Calculated results with some random noise added

According to approximate HSE06, Hf on the Si site paired with a F interstitial in α-quartz SiO2 (remark: the host may rearrange around Hf_Si–F_i(0); Hf_Si–F_i can rearrange into a lower defect) has a 0/-1 level below the conduction band minimum of 5.89 eV.

According to approximate r2SCAN, Mn_int [+2] in InGaZnO4 (ordered crystalline, unpaired electrons: 5) (remark: In r2SCAN a form with the displaced host atom further from the guest, or the host further rearranged, lies up to 0.4 eV below the lowest compact form) has a diffusion barrier (along [0 1 0]) of 0.16 eV.

According to approximate r2SCAN, Si atom at an interstitial site in the +4 charge state in wurtzite GaN (remark: In r2SCAN another form that isn't compact lies up to 0.1 eV below the one that the barrier counts from) has a hopping barrier for long-range diffusion (within the (0 0 1) plane) of 1.85 eV.

At the approximate HSE06 level, the Al vacancy beside an Y atom occupying an Al site in corundum (Al2O3) (remark: Y_Al–v_Al(+2) can rearrange into a lower defect; the host may rearrange around Y_Al–v_Al(+2); Y_Al–v_Al can rearrange into a lower defect; v_Al(+2) can rearrange into a lower defect; the host may rearrange around v_Al(+2); v_Al can rearrange into a lower defect) shows a reaction energy gain for Y_Al(0) + v_Al(+2) → Y_Al–v_Al(+2) of 0.98 eV.

At the approximate HSE06 level, the B_Mg-Li_Mg pair in rock-salt MgO shows a binding energy of the -1 complex of 0.45 eV.

At the approximate HSE06 level, interstitial H next to interstitial H in wurtzite AlN shows an association energy for H_i(+1) + H_i(+1) → H_i–H_i(+2) of -0.08 eV.

According to approximate HSE06, O on N's site next to Si on N's site in β-Si3N4 (remark: the host may rearrange around O_N(0)) has a binding energy of the neutral pair of 1.88 eV.

According to approximate HSE06, one Cl atom in place of a host C atom and Be on the Si sublattice side by side in 4H-SiC has a fixed-charge binding energy for Be_Si(-2) + Cl_C(+3) → Be_Si–Cl_C(+1) of 5.05 eV.